Estimated by a model fitted to DFT

We ran ML-HSE06 on a single Cr interstitial adjacent to one F atom in an interstitial position in α-quartz SiO2 and found that its complex binding energy with E_F at the valence band's top is 0.15 eV.